orthorhombic In2Cr3O12 (Pbcn), In–Cr exchange defect, charge: 0 by ML-r²SCAN => E_f (close antisite pair) 4.43 eV
monoclinic Ca3P3N7 (P2/c) by ML-r²SCAN => rigidity modulus 58 GPa
Fm-3m ThP(100) grown on P21/c LaVO4(010), coincidence cell 3 by ML-r2SCAN+rVV10 (remark: this method failed a lab check) => W_sep 1.06 J m⁻²
monoclinic MoGe2O6 (C2/c), neutral missing O atom (V_O), O-rich regime by ML-r2SCAN+U => E_form 3.14 eV
amorphous SiO2/HfO2 with an oxide layer of Sm by ML-r²SCAN (remark: a learned potential made the glass; this method failed a lab check; the HfO2 is largely crystalline) => shift in threshold voltage -0.492 V
MgCd7O8 (P3m1), In on Cd's site by ML-HSE06 (remark: further charges may be stable) => (0/+) defect level above the top of the valence band 1.42 eV
orthorhombic BaAg2HfSe4 (I222) by ML-r2SCAN and r2SCAN+rVV10 => electronic part of the relative permittivity (ε_el) 6.86
tetragonal Sc2OsZn (P4/mmm) by ML-r²SCAN => E_f -0.48 eV atom⁻¹
orthorhombic Mg2MnCu3Sb3 (Imm2) by ML-HSE06 => estimated energy band gap 0.00 eV
orthorhombic Sb2S3 (Pnma) by ML-r2SCAN+rVV10 => direction-averaged coefficient of linear thermal expansion (CLTE) at 300 K 16.8 ppm/K
monoclinic Ba2CaCu2O4Cl2 (C2/m) by ML-r²SCAN => average electron effective mass 1.59 m0
orthorhombic BaTiS3 (Pnma), neutral missing S atom (V_S), S-rich regime by ML-r2SCAN+rVV10 => E_form 1.25 eV
NaBa3SbO6 (R-3c) by ML-r²SCAN => average electron effective mass 0.45 m0
Zn7Al22O40 (P1), (1-10) surface, from the bulk band edges by ML-HSE06 => ionization potential (IP) 7.60 eV
monoclinic PdPt3Pb4 (P21/m), (0 1 2) surface by ML-r²SCAN => E_ad of O using r²SCAN 1.53 eV
Ca2Ta3HO10 (P-3m1) by ML-HSE06 => estimated energy band gap 4.62 eV
a-Al2O3–crystalline SnSb interface, with 7 interfacial O atoms per nm² by ML-r²SCAN (remark: a learned potential made the glass) => unrelaxed work of separation 2.21 J m⁻²
La5Ru2Te2 (Cmce), (221) surface by ML-RPBE => ΔE_ads(CO) at the RPBE level -1.83 eV
YInO3/BaGeO3 heterojunction, pseudomorphic on SrZr0.5Sn0.5O3(001) by an ML model of a dielectric-dependent hybrid+SOC (remark: this method failed a lab check) => valence band step from BaGeO3 to YInO3 -0.11 eV
trigonal AuGe4 (P3121) by ML-r²SCAN => bulk resistivity at room temperature 88 micro-ohm cm
tetragonal CaBe2N2 (I4/mcm) by ML-HSE06 => electronic part of the relative permittivity (ε_el) 4.45
orthorhombic TiP2Se6 (Fdd2) by ML-r²SCAN => clamped-ion permittivity ε_∞ computed with the r2SCAN functional 6.81
a-Dy0.7Sc0.3O0.91N0.39–GaN interface by ML-r2SCAN with hybrid band edges (remark: a learned potential made the glass; this method failed a lab check; 4f levels left out) => conduction band step from GaN to Dy0.7Sc0.3O0.91N0.39 0.94 eV
rhombohedral RbTl2YI6 (R3) by ML-r2SCAN+rVV10 => average electron effective mass 2.52 m0
O-terminated diamond(001) contacted by PtGe2 by ML-r²SCAN => interfacial energy -1.30 J m⁻²
a-SiO2–Mo3Mn interface by ML-r²SCAN (remark: a learned potential made the glass; this method failed a lab check) => effective workfunction Φ_eff 4.04 eV
CaCoSi4O10 (Ccce), at 300 K by ML-r2SCAN+U => isotopically pure lattice thermal conductivity 2.42 W/m-K
In0.375Ga0.625As0.0625Sb0.9375/MgS1−xTex (x = 0.5) heterojunction, pseudomorphic on ZnTe(001) by ML-HSE06+SOC (remark: this method failed a lab check) => valence band step from MgS0.5Te0.5 to In0.375Ga0.625As0.0625Sb0.9375 1.78 eV
orthorhombic Mo3C2 (Cmcm), (0 0 1) surface by ML-r2SCAN+rVV10 => workfunction 4.24 eV
Cs8Pd2AuBr8Cl3 (P4/mmm), (111) surface, from the bulk band edges by ML-r2SCAN+rVV10 => ionization potential (IP) 4.31 eV
monoclinic K4ZrNbTlTe7 (P21/c) by ML-r2SCAN+rVV10 (remark: without LO-TO splitting) => highest phonon wavenumber at q = 0 (without LO–TO splitting) 227 cm^-1
tetragonal ordered RhIn0.5Al0.5 (P4/mmm), (1 1 2) surface by ML-RPBE => RPBE adsorption energy of H -0.40 eV